Neural-network predictions for materials that may not exist (not simulated directly)

ML-r²SCAN+rVV10 predicts that amorphous Mg84H16 at 2.320 g/cm³ (remark: a learned potential made the glass) has a Young's modulus (Y) of 56 GPa.

ML-HSE06+SOC gives a Ge/AlAs₁₋ₓPₓ (x = 0.9375) heterostructure, (001) orientation, at the in-plane lattice constant of InP (remark: this method failed a lab check) a conduction band step from Ge to AlAs₀.₀₆₂₅P₀.₉₃₇₅ of -0.01 eV.

ML-r2SCAN meta-GGA predicts that Ta₁₃ZnC₁₄ in R3̄, rhombohedral has an incompressibility of 321 GPa.

ML-r2SCAN meta-GGA predicts that the point defect V_C⁰ in C₁₀H₂₄GaN₃ in P1̄, triclinic (C-rich) has a formation energy E_f of 0.11 eV.

ML-r²SCAN+rVV10 gives amorphous Zr–Al–O–N (38.7 at.% Zr, 2.9 at.% Al, 11.7 at.% O and 46.7 at.% N) (remark: a learned potential made the glass) a Young's modulus (Y) of 157 GPa.

ML-r²SCAN+rVV10 gives I4/mcm RbN3(100) on P4mm PbTiO3(100) (remark: this method failed a lab check) a work per unit area to separate the interface into two free surfaces of 0.82 J m⁻².

ML-r²SCAN+rVV10 predicts that Ag(100) on a RbCl(100) substrate (remark: this method failed a lab check) has a work per unit area to separate the interface into two free surfaces of 0.36 J m⁻².

ML-HSE06+SOC gives a ZnₓCd₁₋ₓSe (x = 0.6875)/Hg₀.₆₈₇₅Zn₀.₃₁₂₅S₀.₇₅Se₀.₂₅ heterostructure, (001) orientation, at the in-plane lattice constant of Zn₀.₈₇₅Cd₀.₁₂₅Se (remark: this method failed a lab check) a valence band step from Hg₀.₆₈₇₅Zn₀.₃₁₂₅S₀.₇₅Se₀.₂₅ to Zn₀.₆₈₇₅Cd₀.₃₁₂₅Se of -0.02 eV.